Estimates, from a fitted model

Columns: ML-estimated enthalpy of formation [eV atom⁻¹]; ML-estimated volume per atom [Å³]; ML-estimated coefficient of thermal conductivity [W/(m K)]; ML-estimated bulk modulus [GPa]
Rb2GeBr6, -1.3 32.4 0.58 13.5
Co3BaBr8, -1.1 28.4 0.91 17.4
Ho1.28Y0.72O3, -3.9 14.84 6.7 147
NaH2ClO, -1.5 13.69 1.85 22.6
TcNbLi4O8, -2.3 10.35 1.83 76
B3Mn6ZnSi, -0.33 10.40 10.9 159
Ca0.2Sr0.8Y2O4, -3.7 14.40 2.29 124
PrAl3H12, -0.17 10.79 4.31 31.0
NbTiYO6, -3.4 11.96 2.52 151
Li2S4C2, -0.52 17.19 2.47 22.4
PtPr3, -0.66 29.3 3.01 48.2
Pt3Zr2CeO12, -2.1 11.88 7.0 195
yttrium carbodiimide, -0.8 14.42 6.7 88
Os2Ti, -0.28 15.01 13.9 303
Ni4ZrP, -0.67 12.34 11.3 190
Ni3N2, 0.03 9.22 28.5 202
AuSBr, -0.11 26.0 1.06 18.0
barium nitride, -0.67 27.6 1.12 36.7
Cr3Zr6Hf2Rb6O28, -3.0 15.60 1.49 83
BiYb, -0.9 30.9 7.0 56
N10H8, 0.16 9.52 3.05 9.5
cesium nitrite, -1.0 21.4 1.20 16.0
PtHg3S4, -0.27 22.5 1.09 47.6
In2Se2.4Te0.6, -0.59 30.9 0.99 25.2
Ba2N6, -0.35 17.95 2.45 39.6
Zn3Rb2S4, -1.2 24.0 1.40 33.9
ordered Mg0.25Cd0.75Se, -0.9 27.5 3.23 52
Pd2C, 0.10 12.29 26.2 172
ReSiO4, -2.2 10.72 9.8 157
Lu6Ce3K2F32, -4.1 14.43 1.99 54
MnY2O4, -3.4 13.93 4.70 143
YCdO2, -2.7 14.77 4.14 118